ML estimates for real and hypothetical materials (not calculations):

Within ML-DFT-r2SCAN, the Ti3AlC2/β-Ga2O3(100) metal-semiconductor junction is found to have an interface energy of -3.65 J/m2.

Ce2Mo2O7 in I4_1/a was studied in ML-DFT-HSE06, where its ε_inf equals 7.05.